Approximate values: calculated results with some random noise added.

Entry for F as an interstitial at the interface of Si0.5Ge0.5 on Si(111) (1.95×10¹⁴ per cm²) (remark: the alloy is an ordered stand-in): approximate r2SCAN bulk-to-interface segregation energy ΔE_seg (Si0.5Ge0.5 bulk reference) = about 0.0 eV.
We report the approximate HSE06 pair binding energy (energy cost of separating the pair) for neutral defects for the (Be_Ga + Zn_Ga) complex in GaSb as about -0.04 eV.
Question: For Ca diffusing interstitially in 4H-SiC (+2 charge state), what is the migration barrier in the (0 0 1) plane in approximate r2SCAN? Answer: 3.2 eV.
When the (F_O + Y_Hf) complex in ferroelectric orthorhombic HfO2 is treated with approximate r2SCAN, the relative energy of the most stable configuration found at 4.94 Å separation (q = 0, closest pair set to zero) is 0.20 eV.
Note that the approximate HSE06 metastable (2+/+) level's depth below the conduction band minimum for the (Ge_Al + H_i) complex in AlN is about 2.50 eV.
For the metastable (+/0) level's depth below the conduction band minimum for the (Sr_Hf + H_i) complex in ferroelectric orthorhombic HfO2 (remark: the host may rearrange around Sr_Hf–H_i(+1)), the approximate HSE06 value is 4.3 eV.
